All values below are estimates from a machine-learned model of what the named method would give, not calculations or measurements. Some random noise has been added.

The short answer is that the ML-predicted DFT-r2SCAN dopant segregation energy (positive if the dopant prefers the semiconductor interior to every interface site) for the PtGe (MnP type)/Si (111) heterointerface hosting the Mn_i defect (remark: an idealized interface) is about -1.05 eV.
Modelling Li at an interstitial site at the interface of YGe (CrB type) on Si (001) (remark: an idealized interface) with ML-predicted DFT-r2SCAN, one finds that the segregation energy per atom (most stable interface position minus a position inside the semiconductor) is -0.75 eV.
For the VIr₃/Si (111) heterointerface hosting an interstitial S atom (remark: an idealized interface), we find the ML-predicted DFT-r2SCAN interface segregation energy to be -1.9 eV.
For the Au interstitial at the ZrGe₂/SiGe (110) interface (remark: an idealized interface), the segregation energy (dopant energy at the best interface site minus that inside the semiconductor) expected from ML-predicted DFT-r2SCAN is -2.48 eV.
Question: For Hf₅Ge₃ on Si (110) with substitutional Ga on the Si site at the interface (remark: an idealized interface), what is the best-site segregation energy (interface minus semiconductor interior) in ML-predicted DFT-r2SCAN? Answer: about -0.44 eV.
The entry for an extra H atom between lattice sites located at the SiGe (110)/La₃In boundary (remark: an idealized interface) records the ML-predicted DFT-r2SCAN segregation energy per dopant atom as -1.94 eV.
Based on ML-predicted DFT-r2SCAN, the interfacial segregation energy (energy at the preferred interface site, taking the semiconductor interior as zero) for the B interstitial at the Si (111) face beneath a layer of Lu (remark: an idealized interface) is estimated at about -4.0 eV.
We report the ML-predicted DFT-r2SCAN interfacial segregation energy (energy at the preferred interface site, taking the semiconductor interior as zero) for B at an interstitial site at the junction of Al₂Ti₂O₇ and Si (001) (remark: an idealized interface; a learned potential made the glass) as about -2.3 eV.
[ML-predicted DFT-r2SCAN] The dopant segregation energy (positive if the dopant prefers the semiconductor interior to every interface site) for substitutional C on the Si site at the interface that Si (001) forms with CuAl₂ (remark: an idealized interface) is -0.38 eV.
Within ML-predicted DFT-r2SCAN, the segregation energy (minimum dopant energy over interface sites minus its energy within the semiconductor) for an interstitial O atom at the Si (001) face beneath a layer of Sr (remark: an idealized interface) comes to -2.7 eV.
Within the ML-predicted DFT-r2SCAN approximation, the energy of segregation (dopant at the optimal interface site minus dopant in the semiconductor) for substitutional Zn on the Si site at the junction of Sr₅Si₃ (relaxed from COD 8101453) and SiGe (001) (remark: an idealized interface) takes the value -1.1 eV.
Modelling a single Mg atom replacing Ge in the interfacial region of ZrSi₂/Ge (110) (remark: an idealized interface) with ML-predicted DFT-r2SCAN, one finds that the segregation energy (energy change on moving the dopant from inside the semiconductor to its most stable interface site) is about -1.4 eV.
Going by ML-predicted DFT-r2SCAN, the segregation energy (final minus initial energy as the dopant leaves the semiconductor interior for the best interface site) for S occupying one Si site at the HfSi/SiGe (001) interface (remark: an idealized interface) should be -3.08 eV.
For the YSn₃/SiGe (001) interface with Nb at an interstitial site (remark: an idealized interface), the interfacial segregation energy expected from ML-predicted DFT-r2SCAN is about -1.4 eV.
For reference, the ML-predicted DFT-r2SCAN best-site segregation energy (interface minus semiconductor interior) for substitutional Se at the interface of AuZn on Si (110) (remark: an idealized interface) is about -2.19 eV.
